Machine-learning estimates, not calculations

[surrogate DFT-r2SCAN] lithium metatantalate (LiTaO3) [R3c, rhombohedral], diffusion of interstitial Ca, rhombohedral, doubly positive: migration barrier = 1.91 eV
[ML-predicted DFT-r2SCAN] lanthanum aluminium oxide (LaAlO3) [R-3c, rhombohedral], diffusion of interstitial Pt, rhombohedral, net charge 0: migration barrier = 1.61 eV
[ML-DFT-r2SCAN] ZnO [P63mc], Co migration by the interstitial mechanism, wurtzite, charge +3: migration barrier = 1.21 eV
[surrogate DFT-r2SCAN] carborundum (SiC) [F-43m, cubic], diffusion of interstitial Co, 3C, singly positive: migration barrier = 2.74 eV
[estimated DFT-r2SCAN] ZrO2 [P21/c], Mo migration by the vacancy mechanism, monoclinic, on Zr's site, paired with a vacancy of Zr, charge -2: migration barrier = 3.1 eV
[ML-estimated DFT-r2SCAN] beryllium monoxide (BeO) [P6_3mc, hexagonal], diffusion of interstitial Sb, wurtzite, net charge +5: migration barrier = 4.18 eV
[ML-predicted DFT-r2SCAN] gallium sesquioxide (Ga2O3) [C2/m, monoclinic], diffusion of interstitial Au, β-phase, doubly positive: migration barrier = 0.53 eV
[ML-DFT-r2SCAN] MgO [Fm-3m], Lu migration by the interstitial mechanism, rock-salt, charge +3: migration barrier = 3.31 eV
[ML-estimated DFT-r2SCAN] zirconium(IV) silicate (ZrSiO4) [I4_1/amd, tetragonal], diffusion of interstitial Ca, zircon-type, doubly positive: migration barrier = 0.22 eV
[estimated DFT-r2SCAN] Cu2O [Pn-3m], Pt migration by the interstitial mechanism, cuprite, charge 0: migration barrier = 0.83 eV
[ML-estimated DFT-HSE06] germanium(IV) oxide (GeO2) [P4_2/mnm, tetragonal], diffusion of interstitial Pd, rutile, triply positive: migration barrier = 1.16 eV
[ML-estimated DFT-r2SCAN] YF3 [Pnma], Ge migration by the interstitial mechanism, orthorhombic, charge 0: migration barrier = 0.63 eV